Estimates, from a fitted model

Importantly, the ML-estimated E_g of Bi2 Ca1 O6 Te1 is 2.6 eV.
Importantly, the ML-estimated E_g of Ba3Zn0.2Mg0.8Ta2O9 is 4.4 eV.
Importantly, the ML-estimated bulk modulus B of AlH9C3 is 9.3 GPa.
Importantly, the ML-estimated E_g of Al1 C4 K1 N4 is 6.6 eV.